Machine-learning estimates, not calculations

1. P2$_1$/m zirconium tritelluride (001) on R-3m RbTbS$_2$(10-14): ML-r2SCAN+rVV10 (remark: this method failed a lab check: work of separation) interfacial work of separation 0.32 J/m2